Estimates for ideal, clean interfaces

| compound | functional | remark | work of separation [J/m²] |
|---|---|---|---|
| BaO(100) [Fm-3m] covered by Co2Al9(001) [P21/c] | estimated r2SCAN+rVV10 | this method failed a lab check: work of separation | 1.4 |
| Sr(111) on MoSi2(110) (molybdenum disilicide structure) | estimated r2SCAN+rVV10 | this method has passed no lab check, and failed one on pairs that react | 1.64 |
| YIr2(111) [Fd-3m] covered by Cd(0001) [P63/mmc] | estimated r2SCAN+rVV10 | - | 2.41 |
| CaZrO3(100) [Pnma] covered by ZrRh3(110) [Pm-3m] | estimated r2SCAN+rVV10 | this method failed a lab check: work of separation | 2.31 |
| Ti8Se3(20-1) [C2/m] covered by TaAs2(20-1) [C2/m] | estimated r2SCAN+rVV10 | - | 4.03 |
| TmTl(110) [Pm-3m] covered by Fe2B(211) [I4/mcm] | estimated r2SCAN+rVV10 | - | 2.97 |
| CdF2(110) [Fm-3m] covered by NdPt2(111) [Fd-3m] | estimated r2SCAN+rVV10 | this method failed a lab check: work of separation | 2.66 |
| Cu3NbSe4(110) [P-43m] covered by Sb2Se3(100) [Pnma] | estimated r2SCAN+rVV10 | - | 0.47 |
| Im-3m Mo(110) on P-6m2 InSe(0001) | estimated r2SCAN+rVV10 | this method failed a lab check: work of separation | 1.75 |
| YP(100) [Fm-3m] covered by Mo(100) [Im-3m] | estimated r2SCAN+rVV10 | - | 2.66 |
| Nb3Pt(110) [Pm-3n] covered by Cu(111) [Fm-3m] | estimated r2SCAN+rVV10 | - | 3.63 |
| Pt2B(10-10) [P63/mmc] covered by SrMg(111) [Pm-3m] | estimated r2SCAN+rVV10 | - | 3.03 |
| CdTe(111)B [F-43m] covered by Be(0001) [P63/mmc] | estimated r2SCAN+rVV10 | this method failed a lab check: work of separation | 0.56 |
| InGaO3(10-12) [P63/mmc] covered by CaBr2(010) [Pnnm] | estimated r2SCAN+rVV10 | - | 0.95 |
| P4/nmm LaCuOS(102) on F-43m AlAs(110) | estimated r2SCAN+rVV10 | - | 1.1 |
| SrZn2P2(10-11) [P-3m1] covered by ThSe2(100) [Pnma] | estimated r2SCAN+rVV10 | - | 0.45 |
| Pm-3m YbPd(110) on Fm-3m Cu(100) | estimated r2SCAN+rVV10 | - | 2.61 |
| InSe(0001) [P-6m2] covered by LaAlO3(0001) [R-3c] | estimated r2SCAN+rVV10 | - | 0.29 |
| BaAg5(10-10) [P6/mmm] covered by HfSi2(010) [Cmcm] | estimated r2SCAN+rVV10 | - | 2.39 |
| Ca4As2O(101) [I4/mmm] covered by CrB4(001) [Pnnm] | estimated r2SCAN+rVV10 | this method failed a lab check: work of separation | 1.8 |
| Ce(111) on MgF2(110) (rutile structure) | estimated r2SCAN+rVV10 | this method failed a lab check: a work of adhesion's change between two substrates | 0.88 |
| Cu(001) on top of C-terminated antiperovskite-type Ti3AlC(001) | estimated r2SCAN+rVV10 | this method has passed no lab check, and failed one on pairs that react | 2.87 |
| LaRh2(111) [Fd-3m] covered by HfW2(111) [Fd-3m] | estimated r2SCAN+rVV10 | - | 5.05 |
| R-3m RbNdS2(0001) on R-3c Cr2O3(0001) | estimated r2SCAN+rVV10 | - | 0.61 |